Machine-learning estimates, not calculations

Within ML-predicted r2SCAN+rVV10, MgI₂(011̄1)/BaTe₃(001) is found to have an interfacial work of separation of 0.26 J/m2.

Within ML-predicted r2SCAN+rVV10, PtSb(101̄1)/WSi₂(001) is found to have an interfacial work of separation of 2.86 J/m2.

Within ML-predicted r2SCAN+rVV10, Ta₄N₅(100)/LaS(100) is found to have an interfacial work of separation of 1.83 J/m2.

Gd₂BiO₂(001)/MoB₂(101̄4) was studied in ML-predicted r2SCAN+rVV10, where its interfacial work of separation equals 2.62 J/m2.

Cd(0001)/MgCO₃(101̄4) was studied in ML-predicted r2SCAN+rVV10 (remark: this method failed a lab check: a work of adhesion's change between two substrates), where its interfacial work of separation equals 0.36 J/m2.

Within ML-predicted r2SCAN+rVV10, Hf₃AlN(001)/BaPdS₂(010) (remark: this method failed a lab check: work of separation) is found to have an interfacial work of separation of 2.22 J/m2.

Be(0001)/IrO₂(100) was studied in ML-predicted r2SCAN+rVV10 (remark: this method has passed no lab check, and failed one on pairs that react), where its interfacial work of separation equals 5.23 J/m2.

CrSb(0001)/HoTl(100) was studied in ML-predicted r2SCAN+rVV10, where its interfacial work of separation equals 2.53 J/m2.

Within ML-predicted r2SCAN+rVV10, Au(100)/BaI₂(101) (remark: this method failed a lab check: work of separation) is found to have an interfacial work of separation of 0.67 J/m2.

Ir₂P(111)/Ge(100) was studied in ML-predicted r2SCAN+rVV10 (remark: this method failed a lab check: work of separation), where its interfacial work of separation equals 2.93 J/m2.

Within ML-predicted r2SCAN+rVV10, I4/mmm TiAl3(001) on F-43m SiC(100) (remark: this method failed a lab check: work of separation) is found to have an interfacial work of separation of 4.95 J/m2.

Pr(0001)/Ca₂SnO₄(101) was studied in ML-predicted r2SCAN+rVV10 (remark: this method failed a lab check: work of separation), where its interfacial work of separation equals 1.82 J/m2.

Within ML-predicted r2SCAN+rVV10, Fm-3m LiI(110) on P2/c ScTaO4(110) is found to have an interfacial work of separation of 0.48 J/m2.

Sc₅Ge₃(101̄0)/K₂SnCl₆(110) was studied in ML-predicted r2SCAN+rVV10 (remark: this method failed a lab check: work of separation), where its interfacial work of separation equals 2.01 J/m2.

Within ML-predicted r2SCAN+rVV10, CdCl₂(0001)/Sm₂O₂Te(101) is found to have an interfacial work of separation of 0.46 J/m2.

Within ML-predicted r2SCAN+rVV10, Fm-3m Ir(110) on P63/mmc BN(0001) (remark: this method failed a lab check: work of separation) is found to have an interfacial work of separation of 0.75 J/m2.

Yb(100)/Cs₂PbCl₆(100) was studied in ML-predicted r2SCAN+rVV10 (remark: this method failed a lab check: work of separation), where its interfacial work of separation equals 1.98 J/m2.

Within ML-predicted r2SCAN+rVV10, PdHg(101)/rhombohedral InSe(0001) (remark: this method failed a lab check: work of separation) is found to have an interfacial work of separation of 0.57 J/m2.

FeAl₃Si₂(100)/Nb₅Te₄(110) was studied in ML-predicted r2SCAN+rVV10, where its interfacial work of separation equals 0.92 J/m2.

Within ML-predicted r2SCAN+rVV10, Pm-3m NdHg(110) on P4/mmm CoPt(001) is found to have an interfacial work of separation of 3.52 J/m2.

R-3 CaSnO3(0001) on R-3m Cs2O(0001) was studied in ML-predicted r2SCAN+rVV10, where its interfacial work of separation equals 0.39 J/m2.

Within ML-predicted r2SCAN+rVV10, P4/nmm LaCuOSe(100) on F-43m LiAlSi(100) is found to have an interfacial work of separation of 1.4 J/m2.

tetragonal YSi₂(101)/Pm(0001) was studied in ML-predicted r2SCAN+rVV10, where its interfacial work of separation equals 2.55 J/m2.

CdSnAs₂(110)/B(112̄0) was studied in ML-predicted r2SCAN+rVV10, where its interfacial work of separation equals 1.55 J/m2.